{"compound": "SrSi2Bi3PPd", "space_group": "C2", "method": "ML-r2SCAN+rVV10", "elastic shear modulus [GPa]": 18.9}
{"compound": "CaFeO(BO₃)", "space_group": "Ccc2", "method": "ML-r²SCAN", "electronic dielectric constant": 3.49}
{"compound": "Hf3Al4Pt2", "space_group": "P-62m", "system": "Al and Pt on each other's sites, charge: 0", "method": "ML-r²SCAN", "total energy change on exchanging the positions of two nearby atoms [eV]": 1.07}
{"compound": "Fm-3m Ir(111) on C2/c CaAl4O7(100)", "method": "ML-r2SCAN+rVV10 with HSE06 band edges", "remark": "this method failed a lab check", "electron barrier height [eV]": 2.74}
{"compound": "tetragonal RbN₃(100) with a monoclinic V₂O₅(001) overlayer", "method": "ML-r2SCAN+rVV10 with HSE06 band edges", "valence band offset (V₂O₅ relative to RbN₃) [eV]": -2.05}
{"compound": "Rb₃KZn₂Sn₂", "space_group": "Cm", "method": "ML-r²SCAN", "compression modulus [GPa]": 13.1}
{"compound": "ordered Cd₀.₅Zn₀.₅Se", "space_group": "I4̄2d", "system": "substitutional In on the Cd site, growth conditions most conducive to defect formation", "method": "ML-r2SCAN+rVV10 with HSE06 band edges", "remark": "further charges may be stable", "midgap formation energy [eV]": -0.27}
{"compound": "BeZnGe₂As₄", "space_group": "I4̄", "method": "ML-r2SCAN+rVV10, without spin-orbit coupling, averaged at 300 K, over all directions", "average hole effective mass [m₀]": 0.33}
{"compound": "YAuSb₂", "space_group": "I4/mmm", "method": "ML-r2SCAN+rVV10", "heat of formation [eV per atom]": -0.71}
{"compound": "HgZrO₄ (001) surface", "space_group": "P1̄", "method": "ML-r2SCAN+rVV10", "valence band maximum below the vacuum level [eV]": 6.55}
{"compound": "Hf8Sc3Ga3N7", "space_group": "P3m1", "system": "neutral Ga vacancy, Ga-rich", "method": "ML-r²SCAN", "formation energy E_f [eV]": 2.32}
{"compound": "crystalline WYN₂/a-ZrO₂ gate stack, with 7 O/nm² at the interface", "method": "ML-r²SCAN", "remark": "a learned potential made the glass; this method failed a lab check", "effective gate work function φm,eff [eV]": 3.82}
{"compound": "orthorhombic Ag₂GeO₃(001) covered by cubic SrZrO₃(110)", "method": "ML-r2SCAN+rVV10", "remark": "this method failed a lab check", "ideal work of separation [J m-2]": 1.73}
{"compound": "monoclinic GaTe(201̄) covered by hexagonal Ru(0001)", "method": "ML-r2SCAN+rVV10", "remark": "this method failed a lab check", "ideal work of separation [J m-2]": 1.29}
{"compound": "InZn/a-HfO₂ gate stack", "method": "ML-r²SCAN", "remark": "a learned potential made the glass", "unrelaxed work of separation [J m-2]": 0.60}
{"compound": "SrZnCoF₆", "space_group": "P3̄1c", "method": "ML-r2SCAN+U+rVV10", "CBM effective mass [m₀]": 21.9}
{"compound": "rhombohedral MgTiO₃(0001) with a rhombohedral GaF₃(0001) overlayer", "method": "ML-r2SCAN+rVV10 with HSE06 band edges", "valence band offset (GaF₃ relative to MgTiO₃) [eV]": -3.39}
{"compound": "GaSnF₇", "space_group": "P2₁", "method": "ML-HSE", "predicted bandgap [eV]": 5.69}
{"compound": "CaSnP (001) surface", "space_group": "P4/nmm", "method": "ML-r2SCAN+rVV10", "specific surface energy [J m-2]": 0.58}
{"compound": "Pt₃Si₅Zn", "space_group": "C2/m", "method": "ML-r²SCAN", "resistivity ρ at 300 K [micro-ohm cm]": 32.5}
{"compound": "MoB₂(101̄4)/Ni(111) interface", "method": "ML-r2SCAN+rVV10", "remark": "this method failed a lab check", "ideal work of separation [J m-2]": 4.02}
{"compound": "cubic Cu(100)/tetragonal CdSiAs₂(101) interface", "method": "ML-r2SCAN+rVV10 with HSE06 band edges", "remark": "this method failed a lab check", "electron barrier height [eV]": 0.82}
{"compound": "ZrAg₄Te₄PbO₁₂F₄ (001) surface", "space_group": "P1̄", "method": "ML-r²SCAN", "valence band maximum below the vacuum level [eV]": 5.33}
{"compound": "amorphous Ti70Hf15Ba15 oxide", "method": "ML-r2SCAN+rVV10", "remark": "a learned potential made the glass", "E_form [eV per atom]": -3.43}
{"compound": "Zn₈Ga₇SbAs₈S₈ (011̄8) surface", "space_group": "R3m", "method": "ML-r²SCAN", "specific surface energy [J m-2]": 0.55}
{"compound": "Y11PaTa3MoO28", "space_group": "P2", "method": "ML-r²SCAN", "CBM effective mass [m₀]": 14.0}
{"compound": "Ta₃N₅(110)/Au(111) interface", "method": "ML-r2SCAN+rVV10 with HSE06 band edges", "electron barrier height [eV]": 0.63}
{"compound": "Sn₂SeO₇", "space_group": "Pmn2₁", "method": "ML-r2SCAN and r2SCAN+rVV10", "electronic dielectric constant": 3.79}
{"compound": "In₀.₇₇Al₀.₁₃Nb₀.₁Ox glass", "method": "ML-r2SCAN+rVV10", "remark": "a learned potential made the glass", "E_form [eV per atom]": -2.11}
{"compound": "Si₃Te₂Os₃Se₁₂", "space_group": "P1", "method": "ML-r²SCAN", "elastic shear modulus [GPa]": 49.0}
{"compound": "K3Y2AlO6", "space_group": "C2/m", "method": "ML-r²SCAN", "heat of formation [eV per atom]": -2.82}
{"compound": "olivine cobalt(III) phosphate", "method": "ML-r2SCAN+U and HSE06", "static εr": 12.1}